ML estimates for real and hypothetical materials (not simulated directly).

ML-r2SCAN+U run on Y2CoSnO6 (space group P21/c), at 300 K finished: lattice thermal conductivity κL = 4 W/(m K)
ML-r2SCAN+U run on LaMo3(BO3)4 (space group R32, rhombohedral), at a temperature of 300 K finished: lattice thermal conductivity κL = 3.0 W/(m K)
ML-r²SCAN run on AcMg2TaN4 (space group Pnnm, orthorhombic), at a temperature of 300 K finished: lattice thermal conductivity κL = 6 W/(m K)
ML-r2SCAN+rVV10 run on RbGdTe2 (space group R-3m), at 300 K finished: lattice thermal conductivity κL = 2.7 W/(m K)
ML-r2SCAN+U run on Na3Mg(OH)6Cl2 (space group R-3m, rhombohedral), at a temperature of 300 K finished: lattice thermal conductivity κL = 2.3 W/(m K)
ML-r2SCAN+rVV10 run on HgMgTeSe (space group R3m, rhombohedral), at a temperature of 300 K finished: lattice thermal conductivity κL = 1.4 W/(m K)
ML-r²SCAN run on Y4Ir2Se7S2 (space group Pnnm, orthorhombic), at a temperature of 300 K finished: lattice thermal conductivity κL = 1.8 W/(m K)
ML-r2SCAN+rVV10 run on Sr2V2Se6 (space group P2_1/c, monoclinic), at a temperature of 300 K finished: lattice thermal conductivity κL = 1.0 W/(m K)
ML-r²SCAN run on Cu2GaBO4 (space group I-4), at 300 K finished: lattice thermal conductivity κL = 2.4 W/(m K)
ML-r²SCAN run on NaVAg3BO6 (space group P-1), at 300 K finished: lattice thermal conductivity κL = 1.1 W/(m K)
ML-r2SCAN+U run on BaO (space group P6_222, hexagonal), at a temperature of 300 K finished: lattice thermal conductivity κL = 3.1 W/(m K)
ML-r2SCAN+rVV10 run on La2SeS2 (space group Immm, orthorhombic), at a temperature of 300 K finished: lattice thermal conductivity κL = 5 W/(m K)
ML-r2SCAN+rVV10 run on BaTm2S4 (space group F222, orthorhombic), at a temperature of 300 K finished: lattice thermal conductivity κL = 2.5 W/(m K)
ML-r2SCAN+rVV10 run on MgSiO3 (space group P2_1/m, monoclinic), at a temperature of 300 K finished: lattice thermal conductivity κL = 17 W/(m K)
ML-r²SCAN run on LuFeS2 (space group P3m1, trigonal), at a temperature of 300 K finished: lattice thermal conductivity κL = 7 W/(m K)
ML-r²SCAN run on PrScO3 (space group Pnma), at 300 K finished: lattice thermal conductivity κL = 6 W/(m K)
ML-r2SCAN+rVV10 run on WOI4 (space group I4, tetragonal), at a temperature of 300 K finished: lattice thermal conductivity κL = 2.3 W/(m K)
ML-r2SCAN+rVV10 run on K2Pb11Se16 (space group C2, monoclinic), at a temperature of 300 K finished: lattice thermal conductivity κL = 0.4 W/(m K)
ML-r2SCAN+rVV10 run on Ba6N2Te3 (space group I4/mmm, tetragonal), at a temperature of 300 K finished: lattice thermal conductivity κL = 1.1 W/(m K)
ML-r²SCAN run on K2TaBeP3O12 (space group P-43m, cubic), at a temperature of 300 K finished: lattice thermal conductivity κL = 1.3 W/(m K)
ML-r²SCAN run on RaYTh2N5 (space group Fdd2, orthorhombic), at a temperature of 300 K finished: lattice thermal conductivity κL = 2.7 W/(m K)
ML-r²SCAN run on CdH2Mo2O8 (space group P21), at 300 K finished: lattice thermal conductivity κL = 1.1 W/(m K)
ML-r²SCAN run on Al4SiO8 (space group Ibam, orthorhombic), at a temperature of 300 K finished: lattice thermal conductivity κL = 26 W/(m K)
ML-r²SCAN run on BaEr2MgO5 (space group R3), at 300 K finished: lattice thermal conductivity κL = 3.5 W/(m K)
ML-r²SCAN run on Fe2PN3 (space group Cmc21), at 300 K finished: lattice thermal conductivity κL = 26 W/(m K)
ML-r2SCAN+rVV10 run on YIn2GaO6 (space group C2/c, monoclinic), at a temperature of 300 K finished: lattice thermal conductivity κL = 6 W/(m K)
ML-r²SCAN run on Na8SiP4 (space group Fd-3m, cubic), at a temperature of 300 K finished: lattice thermal conductivity κL = 1.6 W/(m K)
ML-r2SCAN+rVV10 run on LaSeClO3 (space group P4/nmm, tetragonal), at a temperature of 300 K finished: lattice thermal conductivity κL = 2.3 W/(m K)
ML-r2SCAN+rVV10 run on Bi4Te3Se3 (space group R3m), at 300 K finished: lattice thermal conductivity κL = 1.5 W/(m K)
ML-r2SCAN+U run on Ba2LaAl3B4Mo12O32 (space group P-1, triclinic), at a temperature of 300 K finished: lattice thermal conductivity κL = 5 W/(m K)
ML-r2SCAN+rVV10 run on Ga8Se3S8O (space group P-3m1, trigonal), at a temperature of 300 K finished: lattice thermal conductivity κL = 5 W/(m K)
ML-r²SCAN run on FrMgH3 (space group P6_3/mmc, hexagonal), at a temperature of 300 K finished: lattice thermal conductivity κL = 5 W/(m K)